Machine-learning estimates for possibly hypothetical materials (not simulated directly)

We ran ML-r2SCAN+rVV10 with HSE06 band edges on Pna21 CdP2(100) on Pnma MgB4(101) and found that its valence offset (film less substrate) is -1.33 eV.

We ran ML-r2SCAN+rVV10 on V2C(110) (ζ-Fe2N structure) with a Co(0001) overlayer (remark: this method failed a lab check) and found that its work of separation is 4.20 J/m².

We ran ML-HSE06 on La3Lu5HgO13 [Imm2, no. 44] and found that its electronic permittivity is 3.99.

When C18H20Cl4O8 [P2_1, no. 4] is calculated with ML-r2SCAN+rVV10, the electron effective mass is 8.0 m_e.

When the BaTe(100) [Fm-3m]/CaMg2N2(10-11) [P-3m1] heterointerface is calculated with ML-r2SCAN+rVV10 with HSE06 band edges, the valence offset (film less substrate) is -0.51 eV.

When CoGeS [P21] is calculated with ML-HSE06, the predicted band gap is 0.84 eV.

We ran ML-HSE06 on interstitial tellurium in ordered MgTe0.5S0.5 [P-4m2, no. 115] (remark: further charges may be stable) and found that its transition level above valence band (+1/0) is 0.60 eV.

When amorphous (HfO2)0.675(Al2O3)0.172(Lu2O3)0.152 is calculated with ML-r2SCAN+rVV10 (remark: a learned potential made the glass), the formation energy is -3.63 eV/atom.

We ran ML-r2SCAN on a (110)-oriented surface of Ag3Rh4 [I4/mmm, no. 139] and found that its work function is 4.64 eV.

When amorphous Co64Zr31Al5 is calculated with ML-r2SCAN (remark: a learned potential made the glass), the density is 7.74 g/cm³.

We ran ML-r2SCAN+rVV10 on ordered Zn0.5Mg0.5Te [Pmc2_1, no. 26] (remark: without LO-TO splitting) and found that its highest zone-center phonon is 269 cm-1.

We ran ML-r2SCAN on a dilute Sr impurity in body-centered cubic Ni and found that its heat of solution from its element is 3.80 eV.